Formula	Space group	Theory	Spin polarization P at the Fermi energy [%]
YbCr$_3$Fe$_8$O$_{16}$	Immm, #71	ML-r2SCAN+U	-88
Mn2Pd2Ir5	C2/m	ML-r2SCAN meta-GGA	6
Hf$_{12}$Ni$_6$Zn	Im$\bar{3}$, #204	ML-r2SCAN meta-GGA	-7
Sr$_9$Ga$_{13}$Mo$_4$	P6$_3$/m, #176	ML-r2SCAN meta-GGA	-2